These calculated values have been blurred a little, so none is exact.

Approximate r2SCAN puts the rigid work of separation for largely disordered CaNb/amorphous Al2O3, with 4.5 O/nm² at the interface (remark: a learned potential made the glass) at about 2.67 J/m2.
Here the unrelaxed W_sep for ML WS2 contacted by Sn (101) is given by approximate r²SCAN+rVV10 as about 0.06 J/m2.
When crystalline NbTiC2/amorphous HfO2, with 4.5 O/nm² at the interface (remark: a learned potential made the glass) is treated with approximate r2SCAN, the rigid work of separation is about 3.06 J/m2.
The table lists the approximate r2SCAN rigid work of separation for crystalline Zr3HfN4/amorphous Al2O3, with 4.5 O/nm² at the interface (remark: a learned potential made the glass) as about 4.7 J/m2.
This section concerns ML WS2 contacted by Nb (110), whose unrelaxed W_sep in approximate r²SCAN+rVV10 is 2.30 J/m2.
Checked the approximate r²SCAN+rVV10 unrelaxed W_sep for ML WSe2 contacted by IrTe2 and got 0.47 J/m2.
